Approximate values: calculated results with some random noise added.

[approximate HSE] The transition level above valence band (+2/+1) for F(O)-Cl(O) in monoclinic ZrO₂ is 4.96 eV.
[approximate r²SCAN] The metastable transition level above valence band (+5/+4) for Hᵢ-N(O) in o-HfO₂ (Pca2₁, #29) is 0.60 eV.
With the approximate r²SCAN functional, the metastable transition level above valence band (-1/-2) for Si(Al)-Ge(Al) in AlN works out to 4.9 eV.
Property: migration barrier (along [0 1 0]); system: bromine diffusing interstitially in ordered crystalline InGaZnO₄ (P2/m, #10, +1 charge state); approximate HSE value: 1.21 eV.
Within approximate r²SCAN, the transition level above valence band (+2/+1) for O(C)-N(C) in 4H-SiC comes to 1.51 eV.
Density functional theory with approximate HSE puts the conduction band offset (Ge less Si) for the Ge/Si(110) heterojunction at 0.1 eV.
System: v(Al)-Zn(Al) in AlN (remark: Zn_Al–v_Al can rearrange into a lower defect; v_Al can rearrange into a lower defect); functional: approximate PBE0; binding energy (positive if they attract) (Zn_Al(-1) + v_Al(0) → Zn_Al–v_Al(-1)): 0.1 eV.
The top of the highest hop in which the guest moves that approximate r²SCAN assigns to the tin–vacancy pair moving on the magnesium sublattice in MgO (neutral) is about 2.81 eV.
The table lists the approximate HSE migration barrier (in all three dimensions) for oxygen diffusing interstitially in zinc-blende BN (F4̄3m, #216, neutral) as about 2.76 eV.
The approximate r2SCAN+rVV10 with HSE06 band edges conduction offset (film less substrate) for the Fm3̄m CsF (100)/R3c Ag₃AsS₃ (112̄0) interface is about 2.11 eV.
For the Al-on-Ga or Al-on-In substitutional defect at the interface of In₀.₂₅Ga₀.₇₅As on (001) GaAs (incorporated dose: 0.78x10^14 at/cm2), the approximate r²SCAN segregation energy (from the interior of In0.25Ga0.75As) is about 0.07 eV.
This section concerns Cuᵢ-Ca(Al) in alpha-Al₂O₃ (remark: Ca_Al–Cu_i(+3) may not be converged), whose transition level above valence band (+3/+2) in approximate HSE is about 0.3 eV.
At the approximate HSE level, the binding energy (positive if they attract) (Y_Zr(-1) + v_O(0) → Y_Zr–v_O(-1)) for v(O)-Y(Zr) in m-ZrO₂ is -0.32 eV.
Method: approximate PBE0; property: binding energy (positive if they attract) (S_N(+1) + H_i(-1) → S_N–H_i(0)); structure: S on N's site next to interstitial H in BN (F-43m); value: about 1.64 eV.
Modelling the B_Si defect coordinated to 1 Ti and 4 Si at site 2 in plane 2 of Si/a-Ti₀.₅₀Si₀.₅₀ junction sample 26 with approximate r2SCAN (VASP, unrelaxed, k points: 2), one finds that the shift of the electron barrier is 0.36 eV.
